A fitted model's guesses for materials that may not exist:

Mg2BiPd (R-3m), neutral Pd vacancy, Pd-rich
functional: ML-r²SCAN
formation energy: 1.12 eV